Machine-learning estimates, not calculations

{"compound": "Fddd TiSi2(001) on P63/mmc NiSb(10-11)", "method": "surrogate r2SCAN+rVV10", "ideal work of separation (W_sep) [J/m^2]": 3.25}
{"compound": "I4mm BaSrTi2O6(100) [perovskite (110)] on P212121 GeF2(011)", "method": "surrogate r2SCAN+rVV10", "ideal work of separation (W_sep) [J/m^2]": 0.87}
{"compound": "RbErO₂(0001) (R3̄m) with a Gd₃BiO₃(201̄) (C2/m) overlayer", "method": "surrogate r2SCAN+rVV10", "ideal work of separation (W_sep) [J/m^2]": 0.54}
{"compound": "Ir(001) on YSi(111) (CrB structure)", "method": "surrogate r2SCAN+rVV10", "remark": "this method has passed no lab check, and failed one on pairs that react", "separation work [J/m^2]": 4.49}
{"compound": "Im-3m W(110) on Cmcm CrB(010)", "method": "surrogate r2SCAN+rVV10", "ideal work of separation (W_sep) [J/m^2]": 5.67}
{"compound": "Na(110) (Im3̄m) with a Zr₃O(0001) (R3̄c) overlayer", "method": "surrogate r2SCAN+rVV10", "ideal work of separation (W_sep) [J/m^2]": 1.32}
{"compound": "GdScO₃(001) (Pnma) with an Al(100) (Fm3̄m) overlayer", "method": "surrogate r2SCAN+rVV10", "remark": "this method failed a lab check: work of separation", "ideal work of separation (W_sep) [J/m^2]": 1.3}
{"compound": "Pt(110) (Fm3̄m) with a Pt₃Te₄(0001) (R3̄m) overlayer", "method": "surrogate r2SCAN+rVV10", "ideal work of separation (W_sep) [J/m^2]": 2.21}
{"compound": "PtSe₂(0001) (P3̄m1) with a Sm(0001) (P6₃/mmc) overlayer", "method": "surrogate r2SCAN+rVV10", "ideal work of separation (W_sep) [J/m^2]": 2.45}
{"compound": "ScPdSb(110) (F4̄3m) with a V₃Si(100) (Pm3̄n) overlayer", "method": "surrogate r2SCAN+rVV10", "remark": "this method failed a lab check: work of separation", "ideal work of separation (W_sep) [J/m^2]": 2.58}
{"compound": "BaMoO₄(001) (I4₁/a) with a ZnGa₂Se₄(001) (I4̄) overlayer", "method": "surrogate r2SCAN+rVV10", "ideal work of separation (W_sep) [J/m^2]": 0.78}
{"compound": "Ni(001) in contact with PbO(001)", "method": "surrogate r2SCAN+rVV10", "remark": "this method failed a lab check: a work of adhesion's change between two substrates", "separation work [J/m^2]": 1.21}
{"compound": "Cm AlGa3N4(010) [wurtzite (11-20)] on P4/nmm SnO(001)", "method": "surrogate r2SCAN+rVV10", "ideal work of separation (W_sep) [J/m^2]": 0.76}
{"compound": "P6/mmm LaCu2(10-11) on P42/mnm MoO2(100)", "method": "surrogate r2SCAN+rVV10", "ideal work of separation (W_sep) [J/m^2]": 1.99}
{"compound": "Pt(100) (Fm3̄m) with a CuS₂(100) (Pa3̄) overlayer", "method": "surrogate r2SCAN+rVV10", "ideal work of separation (W_sep) [J/m^2]": 2.15}
{"compound": "Fm-3m Ag(100) on Fm-3m GeTe(110)", "method": "surrogate r2SCAN+rVV10", "remark": "this method failed a lab check: work of separation", "ideal work of separation (W_sep) [J/m^2]": 1.11}
{"compound": "AgAlSe₂(110) (I4̄2d) with a NbAu₂(112̄0) (P6/mmm) overlayer", "method": "surrogate r2SCAN+rVV10", "remark": "this method failed a lab check: work of separation", "ideal work of separation (W_sep) [J/m^2]": 1.69}
{"compound": "Ag(100) (Fm3̄m) with a NbRu(101) (P4/mmm) overlayer", "method": "surrogate r2SCAN+rVV10", "ideal work of separation (W_sep) [J/m^2]": 2.82}
{"compound": "ScPd₃(100) (Pm3̄m) with a Cu(100) (Fm3̄m) overlayer", "method": "surrogate r2SCAN+rVV10", "ideal work of separation (W_sep) [J/m^2]": 3.34}
{"compound": "SiO₂(001) (P4₁2₁2) with a Nb₄O₅(100) (P4₂/nmc) overlayer", "method": "surrogate r2SCAN+rVV10", "remark": "this method failed a lab check: work of separation", "ideal work of separation (W_sep) [J/m^2]": 2.95}
{"compound": "I-42d MgSiAs2(100) on Fm-3m Rb2Te(111)", "method": "surrogate r2SCAN+rVV10", "ideal work of separation (W_sep) [J/m^2]": 0.7}
{"compound": "B₁₃C₂(011̄2) (R3̄m) with a Ta₂Ni(110) (I4/mcm) overlayer", "method": "surrogate r2SCAN+rVV10", "ideal work of separation (W_sep) [J/m^2]": 5.61}
{"compound": "YH₂(111) (Fm3̄m) with a TaGe₂(101̄0) (P6₂22) overlayer", "method": "surrogate r2SCAN+rVV10", "ideal work of separation (W_sep) [J/m^2]": 2.02}
{"compound": "Ca(001) in contact with Li₃PO₄(010)", "method": "surrogate r2SCAN+rVV10", "remark": "this method failed a lab check: a work of adhesion's change between two substrates", "separation work [J/m^2]": 0.56}